{"compound": "γ-B", "system": "H interstitial (Hᵢ)", "method": "ML-HSE06", "remark": "further charges may be stable", "charge-state transition level (+/0) referenced to the VBM [eV]": 2.17}
{"compound": "Y(0001) on tetragonal zirconia-structured ZrO₂(001)", "method": "ML-r²SCAN+rVV10 with HSE06 band edges", "n-type SBH [eV]": 0.85}
{"compound": "Sr₂NiZn₇", "space_group": "P-43n, cubic", "method": "ML-r²SCAN", "Drude plasma frequency [eV]": 4.12}
{"compound": "amorphous Ta43Sr33Si24 oxide", "method": "an ML model of a learned potential", "specific mass [g/cc]": 5.46}
{"compound": "La6Pd2PtN", "space_group": "P21/c", "method": "ML-r²SCAN", "predicted band gap [eV]": 0.00}
{"compound": "Zn₂MnSe₃", "space_group": "Cc, monoclinic", "method": "ML-HSE06", "ε_inf": 5.82}
{"compound": "Tl₂CuF₄", "space_group": "I4/mmm, tetragonal", "system": "(110) face, from the bulk band edges", "method": "ML-r²SCAN", "IP [eV]": 5.67}
{"compound": "c-BN(100) on top of trigonal AgScSe₂(10-10), lattice match 3", "method": "ML-r²SCAN+rVV10 with HSE06 band edges", "valence band discontinuity ΔE_v (positive if higher in BN) [eV]": -1.92}